Neural-network predictions (not first-principles results):

cubic ZrRu2Zn20 in Fd-3m, No. 227 by ML-r2SCAN -> atomic volume 14.5 Å3/atom
tetragonal SrSiSn6 in P4/mmm, No. 123 by ML-r2SCAN -> atomic volume 29.2 Å3/atom